* NiP2Se6 (space group C2): ML-r2SCAN and r2SCAN+rVV10 refractive index 4.1
* Ag3TaS4 (space group P-43m): ML-r2SCAN and r2SCAN+rVV10 refractive index 2.1
* monoclinic BaMnCd2Sb2Te2O14 (space group C2/c): ML-r2SCAN+U and HSE06 refractive index 1.9
* monoclinic Ga2Fe6NiMo2O19 (space group P2_1/c): ML-r2SCAN+U and HSE06 refractive index 2.2
* monoclinic Ca2Ho3FeB8O20 (space group Cm): ML-HSE06 refractive index 1.8
* cubic Y3Al5S12 (space group Ia-3d): ML-r2SCAN and PBEsol+U refractive index 2.5
* monoclinic Sr3Ta2O8 (space group C2/c): ML-HSE06 refractive index 1.8
* Na3PO4 (space group Pmn21): ML-r2SCANh, of the electrons alone, at long wavelengths refractive index 1.47
* tetragonal CuNOF4 (space group I4cm): ML-r2SCAN and r2SCAN+rVV10 refractive index 1.7
* BaNa3Ag2ClO3 (space group Aea2): ML-r2SCAN and r2SCAN+rVV10 refractive index 1.9
* monoclinic NbSeCl3 (space group P2/c): ML-r2SCAN and r2SCAN+rVV10 refractive index 2.2
* orthorhombic UO3 (uranium(VI) oxide) (space group Pbcn): ML-HSE06, of the electrons alone, at long wavelengths refractive index 2.1
* tetragonal ordered Ta1.8Nb0.2O5 (space group I-4): ML-HSE06 refractive index 2.1
* monoclinic K2Cu2ThSe4 (space group C2/m): ML-r2SCAN and r2SCAN+rVV10 refractive index 2.5
* orthorhombic Ba2BrF3 (space group Fmm2): ML-HSE06 refractive index 1.62
* La3AlSe6 (space group Cmc21): ML-r2SCAN refractive index 2.5
* Th3WN6 (space group Cmc21): ML-r2SCANh, of the electrons alone, at long wavelengths refractive index 2.6
* TlSb (space group F-43m): ML-HSE06 refractive index 4.3
* tetragonal Cs3CdCl5 (space group I4/mcm): ML-HSE06 refractive index 1.61
* triclinic B2As2O7F2 (space group P1): ML-r2SCAN, of the electrons alone, at long wavelengths refractive index 1.61
* triclinic La2Sc4Ge6O21 (space group P1): ML-r2SCAN0, of the electrons alone, at long wavelengths refractive index 1.8
* tetragonal Na3PSe4 (sodium tetraselenophosphate) (space group P-42_1c): ML-HSE06 refractive index 2.1
* tetragonal Zr3PtClF13 (space group P-4m2): ML-r2SCAN, of the electrons alone, at long wavelengths refractive index 1.66
* monoclinic Ti4OS8Cl6 (space group C2/c): ML-r2SCAN refractive index 2.2
* K3Li3Mn2O5 (space group P21): ML-HSE06 refractive index 1.8
* HAlF2 (space group P21): ML-r2SCAN, of the electrons alone, at long wavelengths refractive index 1.51
* KReO4 (space group I41/a): ML-HSE06 refractive index 1.59
* triclinic Sr3TaTi2V2O16 (space group P-1): ML-HSE06, on the structure from r2SCAN, of the electrons alone, at long wavelengths refractive index 2.0
* triclinic Tl3SbO4 (space group P-1): ML-HSE06 refractive index 2.3
* monoclinic Cd2Si2As3P (space group C2): ML-r2SCAN refractive index 3.3
* tetragonal HoZn2SeN3O10 (space group I-4): ML-r2SCAN refractive index 1.8
* trigonal Ca2In2Se5 (space group P-3m1): ML-r2SCAN and r2SCAN+rVV10 refractive index 2.5